These calculated values have been blurred a little, so none is exact.

Property: conduction band step from ZnSe to Zn0.125Cd0.25Mg0.625S; system: a ZnSe/Zn0.125Cd0.25Mg0.625S heterostructure, strained to ZnSe (001); approximate HSE06 + SOC value: -0.12 eV.
The conduction band step from Hg0.25Mg0.75S0.4375Se0.5625 to ZnS0.25Se0.4375Te0.3125 obtained with approximate HSE06 + SOC for a Hg0.25Mg0.75S0.4375Se0.5625/ZnS0.25Se0.4375Te0.3125 heterostructure, strained to InP (110) is about 0.36 eV.
Going by approximate HSE06 + SOC, the conduction band step from Si0.65625Ge0.34375 to Si0.9375Sn0.0625 for a SiGe (Ge fraction 0.34375)/SiSn (Sn fraction 0.0625) heterostructure, strained to Si (001) should be about -0.34 eV.
For the conduction band step from Zn0.3125Cd0.6875S to GaAs0.9375Sb0.0625 for a ZnCdS (Zn fraction 0.3125)/GaAsSb (Sb fraction 0.0625) heterostructure, strained to GaAs (110) (remark: this method failed a lab check: barrier for electrons), the approximate HSE06 + SOC value is about 0.4 eV.
The approximate HSE06 + SOC functional places the conduction band step from AlAs to Al0.0625Ga0.9375As for AlAs/Al0.0625Ga0.9375As on GaAs(001) at -0.06 eV.
For an InGaP (In fraction 0.4375)/InGaP (In fraction 0.3125) heterostructure, strained to GaAs (001), approximate HSE06 + SOC gives the conduction band step from In0.4375Ga0.5625P to In0.3125Ga0.6875P as about -0.12 eV.
Entry for an InGaN (In fraction 0.1875)/GaN heterostructure, strained to GaN (0001): approximate HSE06 + SOC conduction band step from In0.1875Ga0.8125N to GaN = about 0.50 eV.
We report the approximate HSE06 + SOC conduction band step from AlP0.3125Sb0.6875 to InP for an AlPSb (Sb fraction 0.6875)/InP heterostructure, strained to InP (001) as -0.78 eV.
According to approximate HSE06 + SOC, the conduction band step from GaAs to Zn0.25Mg0.75S for a GaAs/ZnMgS (Zn fraction 0.25) heterostructure, strained to GaAs (110) (remark: this method failed a lab check: barrier for electrons) equals about 0.34 eV.
The conduction band step from SrHfO3 to K0.5Ag0.5NbO3 that approximate dielectric-dependent hybrid + SOC assigns to a SrHfO3/K0.5Ag0.5NbO3 heterostructure, strained to SrSnO3 (001) (remark: this method failed a lab check: barrier for electrons) is -2.81 eV.
In this work, the conduction band step from In0.125Al0.1875Ga0.6875N to GaN for an In0.125Al0.1875Ga0.6875N/GaN heterostructure, strained to GaN (0001) at the approximate HSE06 + SOC level is 0.4 eV.
For a Sr0.5Pb0.5HfO3/SrZr0.5Hf0.5O3 heterostructure, strained to SrZr0.5Hf0.5O3 (001) (remark: this method failed a lab check: barrier for electrons), approximate dielectric-dependent hybrid + SOC gives the conduction band step from Sr0.5Pb0.5HfO3 to SrZr0.5Hf0.5O3 as 0.8 eV.
Result for Al0.3125Ga0.6875N/In0.125Al0.875N on AlN(0001), approximate HSE06 + SOC level, conduction band step from Al0.3125Ga0.6875N to In0.125Al0.875N: 0.2 eV.
What does approximate HSE06 + SOC give for the conduction band step from GaSb to Al0.625Ga0.375As0.1875Sb0.8125 of a GaSb/Al0.625Ga0.375As0.1875Sb0.8125 heterostructure, strained to GaSb (001)? 0.29 eV.
The table lists the approximate dielectric-dependent hybrid + SOC conduction band step from SrZr0.25Ge0.75O3 to Sr0.5Pb0.5TiO3 for a SrZr0.25Ge0.75O3/Sr0.5Pb0.5TiO3 heterostructure, strained to SrTiO3 (001) (remark: this method failed a lab check: barrier for electrons) as -1.16 eV.
Modelling a Ge/In0.0625Al0.9375As0.6875P0.3125 heterostructure, strained to GaAs (110) (remark: this method failed a lab check: barrier for electrons) with approximate HSE06 + SOC, one finds that the conduction band step from Ge to In0.0625Al0.9375As0.6875P0.3125 is -0.10 eV.
The short answer is that the approximate HSE06 + SOC conduction band step from Si0.25Ge0.75 to Si for a SiGe (Ge fraction 0.75)/Si heterostructure, strained to Si0.25Ge0.75 (001) is about -0.57 eV.
